Estimated by a model fitted to DFT

diamond-cubic Si [Fd-3m], V_{Si}-mediated Cd_{Si} diffusion, q = +1 by ML-predicted DFT (r2SCAN) → migration barrier 1.54 eV
diamond-cubic C [Fd-3m], V_{C}-mediated Li_{C} diffusion, q = +1 by ML-DFT (r2SCAN) → migration barrier 6.87 eV
SiC [P63mc], La migration by the vacancy mechanism, 4H, on Si's site, paired with a vacancy of Si, charge 0 by ML-DFT (r2SCAN) → migration barrier 4.63 eV
rutile SnO2 [P4_2/mnm], iron interstitial migration, q = 0 by estimated DFT (r2SCAN) → migration barrier 0.42 eV
InGaZnO4 [P2/m], H migration by the interstitial mechanism, ordered crystalline, charge -1 by ML-estimated DFT (r2SCAN) → migration barrier 0.96 eV
ZnO [P63mc], Ba migration by the interstitial mechanism, wurtzite, charge +2 by ML-estimated DFT (r2SCAN) → migration barrier 0.68 eV
Sc2O3 [Ia-3], Re migration by the vacancy mechanism, bixbyite, on Sc's site, paired with a vacancy of Sc, charge +1 by ML-predicted hybrid DFT (HSE06) → migration barrier 3.29 eV
HfO2 [P21/c], Au migration by the interstitial mechanism, monoclinic, charge +2 by surrogate DFT (r2SCAN) → migration barrier 3.27 eV
MoS2 [P63/mmc], Sb migration by the interstitial mechanism, bulk 2H, charge +1 by ML-hybrid DFT (HSE06) → migration barrier 0.88 eV
zinc-blende ZnTe [F-43m], V_{Zn}-mediated Sb_{Zn} diffusion, q = -1 by surrogate hybrid DFT (HSE06) → migration barrier 1.55 eV
zircon-type HfSiO4 [I4_1/amd], carbon interstitial migration, q = +2 by ML-estimated hybrid DFT (HSE06) → migration barrier 1.66 eV
Al2O3 [R-3c], I migration by the vacancy mechanism, corundum, on O's site, paired with a vacancy of O, charge -1 by ML-predicted DFT (r2SCAN) → migration barrier 5.18 eV
ordered zinc-blende InGaAs2 [P-4m2], hafnium interstitial migration, q = 0 by ML-predicted hybrid DFT (HSE06) → migration barrier 1.14 eV
bixbyite Y2O3 [Ia-3], chlorine interstitial migration, q = +1 by estimated DFT (r2SCAN) → migration barrier 1.64 eV
zinc-blende ZnSe [F-43m], molybdenum interstitial migration, q = 0 by ML-estimated hybrid DFT (HSE06) → migration barrier 1.01 eV
CdTe [F-43m], Mo migration by the interstitial mechanism, zinc-blende, charge +2 by ML-estimated DFT (r2SCAN) → migration barrier 0.85 eV
tetragonal ZrO2 [P4_2/nmc], V_{O}-mediated S_{O} diffusion, q = +2 by estimated hybrid DFT (HSE06) → migration barrier 1.58 eV
fluorite-type CoSi2 [Fm-3m], V_{Si}-mediated Pd_{Si} diffusion by surrogate DFT (r2SCAN) → migration barrier 1.78 eV
α-quartz SiO2 [P3_221], yttrium interstitial migration, q = +3 by ML-predicted DFT (r2SCAN) → migration barrier 0.58 eV
garnet Y3Al5O12 [Ia-3d], V_{O}-mediated Te_{O} diffusion, q = +2 by ML-predicted DFT (r2SCAN) → migration barrier 2.7 eV
orthorhombic YF3 [Pnma], boron interstitial migration, q = +1 by ML-predicted hybrid DFT (HSE06) → migration barrier 0.98 eV
GaN [P63mc], I migration by the interstitial mechanism, wurtzite, charge -1 by surrogate hybrid DFT (HSE06) → migration barrier 1.14 eV
zinc-blende GaP [F-43m], V_{Ga}-mediated W_{Ga} diffusion, q = -2 by estimated hybrid DFT (HSE06) → migration barrier 2.42 eV
zircon-type ZrSiO4 [I4_1/amd], antimony interstitial migration, q = +3 by estimated DFT (r2SCAN) → migration barrier 1.53 eV
zinc-blende AlAs [F-43m], ruthenium interstitial migration, q = +2 by ML-predicted DFT (r2SCAN) → migration barrier 1.49 eV
bcc Mo [Im-3m], V_{Mo}-mediated Zn_{Mo} diffusion by estimated DFT (r2SCAN) → migration barrier 1.51 eV
ordered zinc-blende SiGe [F-43m], rhenium interstitial migration, q = 0 by ML-predicted DFT (r2SCAN) → migration barrier 1.37 eV
rock-salt MgO [Fm-3m], scandium interstitial migration, q = +3 by surrogate hybrid DFT (HSE06) → migration barrier 2.25 eV
bulk 2H-WS2 [P6_3/mmc], lithium interstitial migration, q = +1 by ML-DFT (r2SCAN) → migration barrier 0.76 eV
rhombohedral LiTaO3 [R3c], vanadium interstitial migration, q = +5 by estimated DFT (r2SCAN) → migration barrier 3.18 eV
tetragonal SnO [P4/nmm], beryllium interstitial migration, q = 0 by ML-predicted DFT (r2SCAN) → migration barrier 0.9 eV
rutile TiO2 [P4_2/mnm], bromine interstitial migration, q = +3 by ML-predicted hybrid DFT (HSE06) → migration barrier 1.16 eV